These notes report only estimates from a machine-learned model of what the named methods would give, not calculations or measurements. Some random noise has been added.

The relaxed separation energy per unit area that ML-estimated DFT-r2SCAN assigns to the indium(101)-on-tantalum hemicarbide (0001) (anti-CdI2 structure) interface carrying sulfur at 0.38 monolayer coverage (remark: not checked against measurements) is 1.28 J/m².
Estimated relaxed work of separation (impurity left on the energetically preferred surface) for rhodium(001)/scandium oxide (110) (bixbyite structure) with sulfur impurities at 7.3e14 cm⁻² between film and substrate (remark: not checked against measurements) (ML-estimated DFT-r2SCAN): about 0.4 J/m².
The short answer is that the ML-estimated r2SCAN+rVV10 relaxed work of adhesion for silver(111) on Mo-terminated dimolybdenum boride (001) (CuAl2 structure) with 0.92 ML of sulfur trapped beneath the film (remark: this method has passed no lab check, and failed one on pairs that react) is 0.61 J/m².
As for the titanium nitride (001)-on-rhenium diboride (11-20) (rhenium diboride structure) interface carrying sulfur impurities at 1.3e15 cm⁻² (remark: not checked against measurements), the interfacial work of separation with ML-estimated DFT-r2SCAN comes out at about 0.3 J/m².
For a layer of chromium(110) on a substrate of nickel germanide (210) (MnP structure) with 12.0 atoms of chlorine per square nanometre sandwiched between them (remark: this method has passed no lab check, and failed one on pairs that react), the relaxed separation work expected from ML-estimated r2SCAN+rVV10 is 0.44 J/m².
The relaxed separation energy per unit area obtained with ML-estimated r2SCAN+rVV10 for indium(101) on yttrium fluoride (111) (β-YF3 structure) with 11.8 oxygen atoms per square nanometre between them (remark: this method failed a lab check: a work of adhesion's change between two substrates) is 1.19 J/m².
The short answer is that the ML-estimated DFT-r2SCAN relaxed separation energy per unit area for rhodium(111) bonded to lithium oxide (111) (antifluorite structure) with an amount of chlorine equivalent to 1/2 ML in between (remark: not checked against measurements) is 0.4 J/m².
In the case of the nickel(111)/TaN-terminated tantalum nitride (11-21) (ε-TaN structure) boundary decorated with 1.9 hydrogen atoms per square nanometre (remark: not checked against measurements), the relaxed separation energy per unit area from ML-estimated DFT-r2SCAN is about 2.8 J/m².
Q: What is the ML-estimated r2SCAN+rVV10 relaxed interfacial work of separation for the rhodium(111)/iridium oxide (110) (rutile structure) boundary decorated with boron at a dose of 1.2e15 cm^-2 (remark: this method has passed no lab check, and failed one on pairs that react)? A: 4.34 J/m².
For reference, the ML-estimated DFT-r2SCAN relaxed adhesion energy (work per area to split the interface, minimized over which surface keeps the impurity) for a layer of tungsten(110) on a substrate of dinickel silicide (210) (Co2Si structure) with 0.89 ML of hydrogen sandwiched between them (remark: not checked against measurements) is 1.8 J/m².
[ML-estimated r2SCAN+rVV10] The relaxed interfacial work of separation for an overlayer of silver(111) on iridium oxide (100) (rutile structure) with 2.8 hydrogen atoms per square nanometre at the buried interface (remark: this method has passed no lab check, and failed one on pairs that react) is about 1.8 J/m².
The ML-estimated r2SCAN+rVV10 value of the relaxed work of separation (cost per unit area of detaching the film, with the impurity on the more favourable face) for a film of ruthenium aluminide (110) on yttrium diboride (10-11) (aluminium diboride structure) with a sheet density of 4.2e14 hydrogen atoms per cm² at the interface (remark: this method has passed no lab check, and failed one on pairs that react) is 3.0 J/m².
